ML estimates for real and hypothetical materials (not first-principles results)

Task: estimate the ML-r2SCAN result for neutral V_{N} in MgZn10C4N2 (R-3m) (at the N-rich extreme).
Answer: E_f 1.41 eV

Q: What does ML-r2SCAN+rVV10 give for AgCa2Se4 (331) (Fd-3m)?
A: The work function Φ is 5.03 eV.

Task: estimate the ML-RPBE result for NiIr3 (101) (I4/mmm).
Answer: ΔE_H (RPBE) -0.44 eV

Q: What does ML-r2SCAN give for the AuAl2/AlGaN2 (000-1) interface?
A: The interfacial energy γ is 1.18 J/m2.

Task: estimate the ML-r2SCAN result for a neutral Ge vacancy in CrCoGe2 (Cmcm) (Ge-rich).
Answer: E_f 1.00 eV

Q: What does ML-r2SCAN with HSE06 band edges give for In on P's site in Be3InP3 (Pnma) (remark: further charges may be stable)?
A: The (-1/0) level relative to the valence band maximum is 0.66 eV.

Q: What does ML-rev-vdW-DF2 give for TaSe2 (0001) (P63mc)?
A: The work function Φ is 5.41 eV.

Q: What does ML-HSE06 give for Ge5CrO13 (P21/c)?
A: The static dielectric constant ε0 is 21.4.

Q: What does ML-r2SCAN+rVV10 give for tantalum hafnium oxide glass (Hf/(Ta+Hf) = 0.29) (remark: a learned potential made the glass)?
A: The formation energy is -3.21 eV per atom.

Q: What does ML-r2SCAN+rVV10 give for neutral V_{S} in CdH23C27SO8 (P1) (at the S-rich extreme)?
A: The E_f is 4.05 eV.

Task: estimate the ML-GW (G0W0 from r2SCAN) result for Ca(N3)2 (Fddd).
Answer: estimated band gap 6.50 eV

Q: What does ML-r2SCAN+rVV10 with HSE06 band edges give for Br_{i} in AcBr3 (P63/m) (remark: further charges may be stable)?
A: The (-1/0) level relative to the valence band maximum is 2.24 eV.